# Approximate values from a learned model for known or invented materials (not first-principles results)

ML-r²SCAN and r²SCAN+rVV10 run on Rb2Se3 (space group Cmc2_1) finished: static dielectric constant = 7.6
an ML model of the study of a defect (r²SCAN, against HSE06's band edges) run on Mn4Nb2O9 (space group P-3c1), point defect Mn_i (remark: further charges may be stable) finished: defect's formation energy in mid-gap, under the growth that favours it = 1.13 eV
ML-r²SCAN+rVV10 run on Cs2NaAsSe4 (space group Pnma) finished: mean electron effective mass = 0.99 electron masses
ML-r2SCAN meta-GGA run on CaBSi (space group P-6m2), point defect V_Si^0, Si-rich finished: formation energy = 2.14 eV
ML-r2SCAN meta-GGA run on NaScSe2 (space group P6_3/mmc) finished: static dielectric constant = 14.6
ML-DFT (PBEsol) run on Ir5Pt3 (space group P4/mmm) finished: resistivity at 300 K = 10.6 μΩ cm
ML-HSE06+SOC run on MgS1−xTex (x = 0.875)/Zn0.125Cd0.125Mg0.75Te, (001) orientation, at the in-plane lattice constant of CdTe (remark: this method failed a lab check) finished: hole barrier from the first layer into the second = -0.16 eV
ML-r2SCAN meta-GGA run on Li3Al4V2Pt6Rh2 (space group Pmmm) finished: bulk modulus = 175 GPa